Estimated by a model fitted to DFT

wurtzite ZnO, substitutional O on the Zn site directly beside O at a site normally held by Zn
functional: ML-HSE06
energy gain upon O_Zn(0) + O_Zn(+1) → O_Zn–O_Zn(+1): 1.97 eV

monoclinic ZrO2, Ga replacing a Zr atom next to W substituting for Zr
functional: ML-HSE06
remark: shallow levels aren't counted
distance of the -1/-2 level below the conduction band: 0.25 eV

Hf0.5Zr0.5O2 in hafnia's polar orthorhombic form, with Hf and Zr in alternate (001) planes, Be_Zr substitutional defect with the Cu_Hf substitutional defect as its nearest neighbour
functional: estimated HSE06
binding energy of the complex formed via Be_Zr(+1) + Cu_Hf(0) → Be_Zr–Cu_Hf(+1): 1.43 eV

molybdenite (MoS2) (space group P63/mmc), Mg_Mo-Sn_Mo pair
functional: ML-predicted HSE06
remark: shallow levels aren't counted
E(-2/-3) − E_VBM: 1.35 eV

diamond cubic Si (space group Fd-3m), N on Si's site next to Pd on Si's site
functional: ML-predicted HSE06
remark: shallow levels aren't counted
transition level above valence band (+1/0): 0.42 eV

α-Ge, one Cu atom in an interstitial position paired with interstitial Li at nearest-neighbour distance
functional: ML-predicted HSE06
energy gain upon Cu_i(+1) + Li_i(+1) + 2 e⁻ → Cu_i–Li_i(0): 0.08 eV

4H-SiC, complex of S occupying one Si site and the Ga-on-Si substitution at nearest-neighbour separation
functional: estimated HSE06
remark: shallow levels aren't counted
transition level for +1/0 relative to the VBM: 2.37 eV

ferroelectric orthorhombic HfO2, Mo_Hf substitution next to interstitial H
functional: surrogate HSE06
pair binding energy (Mo_Hf(-2) + H_i(-1) → Mo_Hf–H_i(-3)): 0.21 eV

GaAs (space group F-43m), vacancy-mediated C diffusion, zinc-blende, on As's site, paired with a vacancy of As, charge +2
functional: estimated HSE06
diffusion barrier: 2.39 eV

rutile SnO2, one Fe atom in place of a host Sn atom paired with N on the O sublattice at nearest-neighbour distance
functional: surrogate HSE06
remark: shallow levels aren't counted
location of ε(+3/+1) above the valence band edge: 0.9 eV

β-Ga2O3, V_O vacancy beside a Ta_Ga substitution
functional: ML-estimated HSE06
binding energy (Fermi level at mid-gap): -1.37 eV

α-quartz SiO2, F on O's site next to interstitial O
functional: ML-HSE06
remark: shallow levels aren't counted
ε(+1/0) referenced to the valence band edge: 1.49 eV

GaSb, Ti_Ga with a neighbouring V_Ga [+1], zinc-blende
functional: ML-estimated r2SCAN
migration barrier: 1.78 eV

alpha-Al2O3, Mg on Al's site next to S on O's site
functional: ML-predicted HSE06
binding energy associated with Mg_Al(0) + S_O(+3) → Mg_Al–S_O(+3): 2.51 eV

bixbyite Y2O3, Si replacing an Y atom paired with a Mn_i interstitial
functional: ML-predicted HSE06
energy gain upon Si_Y(+1) + Mn_i(+3) → Si_Y–Mn_i(+4): 0.64 eV

wurtzite AlN, Fe on Al's site next to O on N's site
functional: ML-estimated HSE06
energy released by the reaction Fe_Al(0) + O_N(+1) → Fe_Al–O_N(+1): 0.14 eV

tetragonal SrTiO3 (space group I4/mcm), one Y atom in place of a host Ti atom as a nearest neighbour of a single Ga atom replacing Sr
functional: estimated HSE06
binding energy for all-neutral constituents: 3.14 eV

wurtzite BeO, interstitial S atom with charge +2
functional: ML-predicted r2SCAN
migration enthalpy: 1.85 eV

sinoite (Si2N2O), C_N-Fe_i complex
functional: estimated HSE06
remark: shallow levels aren't counted
energy of the +1/0 transition above the valence band top: 2.17 eV

rhombohedral LaAlO3, 1NN complex of one Be atom in place of a host Al atom with a single F atom replacing O
functional: ML-estimated HSE06
binding energy (positive if they attract) (Be_Al(+1) + F_O(+1) → Be_Al–F_O(+2)): 0.23 eV

C (space group Fd-3m), Cr on C's site next to interstitial Cl
functional: estimated HSE06
remark: shallow levels aren't counted
+1/0 level, VBM-referenced: 2.88 eV

crystalline InGaZnO4, with Ga and Zn ordered in rows, La on Zn's site next to interstitial Li
functional: estimated HSE06
neutral complex dissociation energy: -0.2 eV

cubic In2O3, missing indium atom beside a V_In vacancy
functional: ML-estimated HSE06
binding energy associated with v_In(0) + v_In(+1) → v_In–v_In(+1): 1.43 eV

GeO2, Cd atom at an interstitial site [0], rutile
functional: estimated HSE06
migration energy: 0.32 eV

cubic Sc2O3 (space group Ia-3), first-neighbour pair formed by Zr substituting for Sc and Lu at a site normally held by Sc
functional: ML-predicted HSE06
remark: shallow levels aren't counted
+2/+1 level relative to the VBM: 0.04 eV

bulk hexagonal BN, N on B's site next to a vacancy of B
functional: ML-estimated HSE06
remark: shallow levels aren't counted
E(-2/-3) − E_VBM: 5.26 eV

hexagonal La2O3, Sb on La's site next to interstitial Cu
functional: estimated HSE06
binding energy of the +1 complex: 0.58 eV

rock-salt MgO, nearest-neighbor pair of scandium at a magnesium site and niobium substituting for magnesium
functional: ML-estimated HSE06
remark: shallow levels aren't counted
transition level above valence band (+4/+3): 2.07 eV

α-GaN, complex of substitutional Hf on the Ga site and the Sc-on-Ga substitution at nearest-neighbour separation
functional: surrogate HSE06
binding energy of the +1 complex: 0.1 eV

ZrSiO4 (space group I41/amd), S on O moving with a neighbouring V_O with charge 0, zircon-type
functional: ML-predicted r2SCAN
migration barrier: 3.9 eV

SiGe, ordered as zinc blende (the real alloy is random), Ni atom occupying a Si site paired with Sb at a Ge site
functional: ML-predicted HSE06
binding energy of the neutral pair: 1.27 eV

zinc-blende InP, interstitially diffusing H in charge state -1
functional: ML-r2SCAN
migration energy: 1.1 eV